A fitted model's guesses for materials that may not exist (not first-principles results).

RhCl2Al2 (space group I4/mmm, #139) was studied in ML-r²SCAN, where its predicted band gap equals 0.00 eV.
Within ML-r²SCAN, K2In4O7 (space group P-31m, #162) is found to have a predicted band gap of 2.19 eV.
Ca3SbO (space group Pm-3m) was studied in ML-r²SCAN+rVV10, where its predicted band gap equals 0.00 eV.
Within ML-r²SCAN+rVV10, Rb2ZnNbO6 (space group Fm-3m, #225) is found to have a predicted band gap of 0.00 eV.
CaZn2Ga4 (space group C2/m) was studied in ML-r²SCAN, where its predicted band gap equals 0.00 eV.
PbMnP2S8 (space group Pm, #6) was studied in ML-r²SCAN, where its predicted band gap equals 0.54 eV.
Within ML-r²SCAN+rVV10, Li2Ba2Zn15 (space group R-3m, #166) is found to have a predicted band gap of 0.00 eV.
Ti4SnV2O15 (space group P2_1, #4) was studied in ML-r²SCAN+U, where its predicted band gap equals 2.07 eV.